ML-r²SCAN with hybrid band edges gives Ti0.5Zr0.5O1.71N0.19 deposited on 1L MoTe2 (remark: a learned potential made the glass; this method failed a lab check) an electron barrier of 0.39 eV.

ML-r²SCAN gives the neutral point defect v_{Si} in orthorhombic Se4SiTl2Zn (Pmn2_1, #31) (in the silicon-rich limit) a formation energy of 3.22 eV.

ML-r²SCAN+rVV10 gives a-ZnYOxNy (Zn:Y = 61:39, O:N = 92:8) (remark: a learned potential made the glass) a formation energy of -2.42 eV/atom.

ML-r²SCAN+rVV10 gives amorphous Fe76Al15Si9 oxide (remark: a learned potential made the glass) a formation energy of -2.35 eV/atom.

ML-r²SCAN gives triclinic BaBr16MgNi2Pd2 (P-1, #2) a bulk modulus of 16.7 GPa.

ML-r²SCAN gives the (101) tetragonal AgTi2Zr surface (P4/mmm, #123) a work function of 3.70 eV.

ML-r²SCAN predicts that the (031) orthorhombic IrY3 surface (Pnma, #62) has a work function of 3.18 eV.

ML-r²SCAN predicts that NiAgSb (F-43m) has an estimated band gap of 0.00 eV.

ML-r²SCAN with hybrid band edges predicts that amorphous Y0.6Hf0.4O1.4 on 4H-SiC (remark: a learned potential made the glass; this method failed a lab check) has an electron barrier of 0.17 eV.

ML-r²SCAN+rVV10 with HSE06 band edges gives Ce(111) bonded to TiO2(101) (anatase structure) an electron barrier of 0.03 eV.

ML-r²SCAN gives a stack with a mixed oxide of titanium (75%) and neodymium (25%) between amorphous SiO2 and amorphous HfO2 (remark: a learned potential made the glass; this method failed a lab check; the HfO2 is largely crystalline) a threshold shift of -0.186 V.

ML-r²SCAN, quasi-harmonic to first order predicts that trigonal Hf2O6Ti (P-31m, #162) has a mean linear thermal expansion at 300 K by r2SCAN of 7.5 10⁻⁶/K.